Estimated by a model fitted to DFT

crystal, space group, system, method, remark, result
wurtzite ZnO, -, complex of substitutional arsenic on the oxygen sublattice and tellurium substituting for oxygen, ML-HSE06, shallow levels aren't counted, E(+2/+1) − E_VBM 0.59 eV
HfO2, Pca21, Mg on the Hf site beside Fe on the Hf site, estimated HSE06, shallow levels aren't counted, transition level for +1/0 relative to the VBM 0.76 eV
litharge-type SnO, -, bromine in place of one oxygen atom next to a carbon atom at an interstitial site, ML-predicted HSE06, shallow levels aren't counted, position of the +3/+1 level above the VBM 0.19 eV
wurtzite AlN, -, nearest-neighbor pair of sodium at an aluminum site and a C_N substitution, ML-predicted HSE06, shallow levels aren't counted, +5/+4 level relative to the VBM 0.29 eV
diamond, -, S on C's site next to interstitial Li, ML-predicted HSE06, shallow levels aren't counted, +1/0 level relative to the VBM 3.59 eV
4H-SiC, -, Se on the C site beside Au replacing a Si atom, estimated HSE06, shallow levels aren't counted, +1/0 charge-state transition energy above the VBM 0.9 eV
β-Si3N4, -, Ga_Si-Ta_Si pair, estimated HSE06, shallow levels aren't counted, ε(-1/-2) referenced to the valence band edge 5.1 eV
m-ZrO2, -, V_O defect next to Cu occupying one Zr site, estimated HSE06, shallow levels aren't counted, energy of the -1/-3 transition above the valence band top 4.5 eV
α-Al2O3, -, C_i-Cu_i pair, ML-predicted HSE06, shallow levels aren't counted, +2/+1 charge-state transition energy above the VBM 3.24 eV
rutile SnO2, P42/mnm, complex of Al replacing a Sn atom and Li on the Sn site, surrogate HSE06, shallow levels aren't counted, energy of the +1/0 transition above the valence band top 0.54 eV
bixbyite In2O3, Ia-3, 1NN complex of S occupying one O site with a single Sn atom replacing In, estimated HSE06, shallow levels aren't counted, ε(+7/+5) referenced to the valence band edge 0.49 eV
wurtzite GaN, -, interstitial Li atom with a single Mo atom replacing Ga as its nearest neighbour, ML-estimated HSE06, shallow levels aren't counted, +2/+1 thermodynamic level (from VBM) 1.98 eV